These calculated values have been blurred a little, so none is exact

Task: estimate the approximate HSE06 result for a Hf_Si substitution paired with Sn at a Si site in α-quartz SiO2 (remark: the host may rearrange around Hf_Si–Sn_Si(-1)).
Answer: binding energy (positive if they attract) (Hf_Si(0) + Sn_Si(-1) → Hf_Si–Sn_Si(-1)) -0.42 eV

Q: What does approximate r2SCAN give for Fe(i) [+3] in Y3Al5O12 (garnet, unpaired electrons: 5)?
A: The migration energy (in all three dimensions) is 0.4 eV.

Q: What does approximate HSE06 give for As interstitial with charge -1 in WS2 (bulk 2H) (remark: In r2SCAN a form with the displaced host atom further from the guest, or the host further rearranged, lies up to 0.3 eV below the lowest compact form)?
A: The rate-limiting migration barrier (within the (0 0 1) plane) is 0.88 eV.

Task: estimate the approximate HSE06 result for the Zn_Ga-V_In complex in CuAu-type InGaAs2 (an ordered alloy) (remark: Zn_Ga–v_In(0) can rearrange into a lower defect; the host may rearrange around Zn_Ga–v_In(0); v_In can rearrange into a lower defect).
Answer: equilibrium binding energy at mid-gap 0.4 eV

Task: estimate the approximate HSE06 result for the first-neighbour pair formed by the Si-on-Al substitution and substitutional N on the O site in rhombohedral perovskite LaAlO3.
Answer: stabilization energy of the pair in N_O(-1) + Si_Al(+1) → N_O–Si_Al(0) 0.73 eV

Task: estimate the approximate HSE06 result for the nearest-neighbour configuration of the V_O defect and the Hf_In substitutional defect in bixbyite In2O3.
Answer: fixed-charge binding energy for Hf_In(+1) + v_O(+2) → Hf_In–v_O(+3) -1.26 eV

Task: estimate the approximate HSE06 result for a nearest-neighbor pair of a vacancy on the O site and S in place of one O atom in monoclinic HfO2 (remark: a level of S_O–v_O may be missing).
Answer: +2/+1 level below the conduction band minimum 0.85 eV

Q: What does approximate HSE06 give for B on the C sublattice next to substitutional Be on the Si site in 4H-SiC (remark: B_C–Be_Si can rearrange into a lower defect)?
A: The binding energy (positive if they attract) (B_C(-1) + Be_Si(-2) → B_C–Be_Si(-3)) is -1.67 eV.

Task: estimate the approximate r2SCAN result for Au_Ni with a neighbouring V_Ni in fluorite-type NiSi2 (remark: In r2SCAN the search met a form with two or more host atoms on other elements' sites, 3.1 eV under the path's top).
Answer: activation energy for migration (in all three dimensions) 3.58 eV

Task: estimate the approximate HSE06 result for Sb in interstitial configuration with charge +5 in Ga2O3 (β-phase) (remark: r2SCAN's barrier changed by +0.42 eV from the smaller supercell to the larger, so it may not be converged in the cell's size; In r2SCAN a form with the displaced host atom further from the guest, or the host further rearranged, lies up to 0.7 eV below the lowest compact form; The r2SCAN search in 90 sites also met a path whose top is at only about 1.3 eV).
Answer: rate-limiting migration barrier (along [0 0 1]) 1.85 eV

Q: What does approximate HSE06 give for C on Si's site next to O on N's site in beta-Si3N4 (remark: the host may rearrange around O_N(0))?
A: The complex binding energy for total charge 0 is 2.58 eV.

Q: What does approximate r2SCAN give for the +5 state of As on interstitial sites in bixbyite Sc2O3 (remark: r2SCAN's barrier changed by -0.57 eV from the smaller supercell to the larger, so it may not be converged in the cell's size)?
A: The long-range migration barrier (in all three dimensions) is 1.39 eV.

Q: What does approximate HSE06 give for Sb vacancy in zinc-blende GaSb [F-43m] (remark: v_Sb(-1) can rearrange into a lower defect; v_Sb can rearrange into a lower defect)?
A: The +1/-1 charge-state transition energy above the VBM is 0.16 eV.

Q: What does approximate HSE06 give for Ga replacing a Si atom beside Ga in place of one Si atom in c-Si?
A: The binding energy (positive if they attract) (Ga_Si(-1) + Ga_Si(-1) → Ga_Si–Ga_Si(-2)) is -0.74 eV.

Q: What does approximate HSE06 give for the Fe interstitial in the 0 charge state in bulk 2H-WSe2 (unpaired electrons: 2)?
A: The migration enthalpy (within the (0 0 1) plane) is 0.61 eV.

Q: What does approximate HSE06 give for a nearest-neighbor pair of an extra, interstitial oxygen atom and silicon substituting for zirconium in monoclinic ZrO2?
A: The energy gain upon Si_Zr(0) + O_i(+1) → Si_Zr–O_i(+1) is 0.99 eV.

Task: estimate the approximate HSE06 result for As on N's site in wurtzite AlN (remark: As_N can rearrange into a lower defect; at or just beyond a band edge in HSE06).
Answer: energy of the 0/-1 transition below the conduction band bottom 0.15 eV

Q: What does approximate HSE06 give for the nearest-neighbour configuration of the La_Hf substitutional defect and Y substituting for Zr in Hf0.5Zr0.5O2 in hafnia's polar orthorhombic form, with Hf and Zr in alternate (001) planes (remark: the host may rearrange around La_Hf–Y_Zr(+1))?
A: The energy of the +1/0 transition above the valence band top is 0.52 eV.

Q: What does approximate HSE06 give for Ge(i) in the +2 charge state in zinc-blende AlAs?
A: The activation energy for migration (in all three dimensions) is 1.32 eV.

Task: estimate the approximate r2SCAN result for H_int in Ru [P63/mmc] (hcp).
Answer: migration barrier (along [0 0 1]) 0.44 eV

Task: estimate the approximate r2SCAN result for As migration by the vacancy mechanism in CoSi2 [Fm-3m] (fluorite-type, on Si's site, paired with a vacancy of Si).
Answer: rate-limiting migration barrier (in all three dimensions) 1.87 eV

Q: What does approximate HSE06 give for In substituting for Cd and a vacancy left by a missing Cd atom side by side in zinc-blende CdTe?
A: The binding energy of the neutral pair is 0.56 eV.

Task: estimate the approximate r2SCAN result for Pt_Zr with a neighbouring V_Zr in rock-salt ZrN.
Answer: migration barrier (in all three dimensions) 3.46 eV

Q: What does approximate HSE06 give for Ca on Sn's site in rutile SnO2 [P42/mnm]?
A: The transition level above valence band (0/-1) is 1.41 eV.

Q: What does approximate r2SCAN give for Cl on O moving with a neighbouring V_O, q = +1 in Al2O3 [R-3c] (corundum) (remark: At the highest saddle the closed shell isn't the lowest electronic state)?
A: The rate-limiting migration barrier (within the (0 0 1) plane) is 4.7 eV.

Q: What does approximate HSE06 give for Sn on Ga's site next to interstitial H in zinc-blende GaAs?
A: The binding energy of the neutral pair is 1.95 eV.

Q: What does approximate HSE06 give for the Ge_Ga-Li_Ga pair in wurtzite GaN?
A: The neutral binding energy is 3.03 eV.

Task: estimate the approximate HSE06 result for the nearest-neighbour pair of the H_i defect and the F_O substitutional defect in rutile GeO2.
Answer: binding energy (attraction positive) for F_O(+1) + H_i(+1) → F_O–H_i(+2) 0.08 eV

Q: What does approximate HSE06 give for a H_i interstitial beside substitutional Y on the Hf sublattice in HfSiO4 [I41/amd]?
A: The transition level below conduction band (0/-2) is 1.81 eV.

Task: estimate the approximate HSE06 result for a complex of substitutional O on the S sublattice and a missing Mo atom in bulk 2H-MoS2 (remark: O_S–v_Mo(-3) may not be converged; at or just beyond a band edge in HSE06).
Answer: thermodynamic -2/-3 level above the valence band 1.58 eV

Q: What does approximate HSE06 give for a single C atom replacing B paired with the B vacancy at nearest-neighbour distance in h-BN [P63/mmc] (remark: v_B can rearrange into a lower defect)?
A: The binding energy evaluated at mid-gap is 1.72 eV.

Task: estimate the approximate HSE06 result for Sn on C's site next to interstitial H in diamond.
Answer: binding energy (positive if they attract) (Fermi level at mid-gap) -0.25 eV